A fitted model's guesses

We ran ML-r2SCAN+rVV10 with HSE06 band edges on Au(001) on ScN(001) (rock salt structure) and found that its n-SBH is 0.2 eV.
When tetragonal Sr$_{2}$Pb$_{2}$S$_{5}$ (P4$_{2}$/mmc, tetragonal) is calculated with ML-r2SCAN, the modulus of rigidity is 18 GPa.
When Pm-3m AuZn(110) on Pnma LaGaO3(100) is calculated with ML-r2SCAN+rVV10 (remark: this method failed a lab check), the work of interfacial separation is 1.2 J m-2.
When trigonal K$_{2}$MgTeS (P3m1, trigonal) is calculated with ML-r2SCAN, the modulus of rigidity is 13 GPa.
When tetragonal Ho$_{2}$CuMg$_{8}$ (P4/mmm, tetragonal) is calculated with ML-r2SCAN, the free-carrier plasma frequency is 4.3 eV.
We ran ML-r2SCAN+rVV10 on the (311) surface of K6CaHg4Se4 (P-43m) and found that its surface energy per unit area is 0.4 J m-2.
We ran ML-r2SCAN with HSE06 band edges on Ba on AlN(10$\bar{1}$0) (remark: this method failed a lab check) and found that its n-SBH is 2.5 eV.
We ran ML-r2SCAN+rVV10 on amorphous lutetium silicon lead lanthanum oxide (Si/(Lu+Si+Pb+La) = 0.25, Pb/(Lu+Si+Pb+La) = 0.19, La/(Lu+Si+Pb+La) = 0.11) (remark: a learned potential made the glass) and found that its formation energy relative to the pure elements is -3.2 eV/atom.
We ran ML-r2SCAN with HSE06 band edges on Np vacancy in Cs2RbNpO5 (Immm) (in the growth that favours it most) (remark: further charges may be stable) and found that its formation energy with the Fermi level at midgap is 5.3 eV.
We ran ML-r2SCAN on nitrogen in copper at 400 K and found that its grain boundary segregation free energy is -0.7 eV.
When a neutral N vacancy defect (VN) in orthorhombic Ti$_{3}$Re$_{10}$N$_{20}$ (Pmma, orthorhombic) (N-rich growth conditions) is calculated with ML-r2SCAN, the formation energy E$_{f}$ is 0.4 eV.
We ran ML-r2SCAN on Mo-Co glass (19 at.% Co, balance Mo) (remark: a learned potential made the glass) and found that its material density is 9.9 g/cm³.